Surrogate-model predictions

Calculations on the MnP-type PdSi(011)/CuAu(101) interface with ML-r²SCAN+rVV10 (remark: this method has passed no lab check, and failed one on pairs that react) yield a W_sep of 2.42 J/m^2.
Calculations on Imm2 Cu2SnTe3(010) on P21/m ZrSe3(001) with ML-r²SCAN+rVV10 (remark: this method failed a lab check: work of separation) yield a W_sep of 0.23 J/m^2.